ML-r2SCAN predicts that La3Pt2Ge4 (space group C2/m, No. 12) has an estimated band gap with SOC of 0.00 eV.
ML-HSE06 predicts that Rb2SrHfO4 (space group I-4) has an estimated band gap with SOC of 4.49 eV.